Surrogate-model predictions

Crystal & Space group & System & Theory & Result \\
\hline
gallium(III) nitride & - & C–N complex (C_i–N_i) & surrogate HSE06 & binding energy (positive if they attract) (C_i(+2) + N_i(+1) → C_i–N_i(+3)) 0.6 eV \\
rhombohedral yttrium oxyfluoride & R-3m, no. 166 & interstitial Se (Se_i) diffusion, q=+6 & estimated r²SCAN & migration barrier 2.81 eV \\
IGZO & P2/m, no. 10 & K–Si complex (K_Ga–Si_Zn), compositionally ordered alloy & estimated HSE06 & binding energy (positive if they attract) (Fermi level at mid-gap) 1.59 eV \\
m-zirconium oxide & - & Al–vacancy complex (Al_Zr–V_Zr) & ML-HSE06 & binding energy (positive if they attract) (Fermi level at the host's own trapped hole's level) 0.73 eV \\
GeO2 & P3121 & N migration by the interstitial mechanism, α-quartz, charge -3 & ML-estimated r²SCAN & migration barrier 1.62 eV \\
3C-SiC & F-43m & Ga on C's site next to interstitial Mn & surrogate HSE06 & binding energy (positive if they attract) (Fermi level at the valence band's top) 0.63 eV \\
diamond cubic Si & Fd-3m & Ag on Si's site next to K on Si's site & estimated HSE06 & binding energy (positive if they attract) (Fermi level at mid-gap) 2.49 eV \\
2H-molybdenum(IV) sulfide & P63/mmc, no. 194 & S–Mo complex (S_Mo–Mo_i) & surrogate HSE06 & binding energy (positive if they attract) (Fermi level at mid-gap) 2.54 eV \\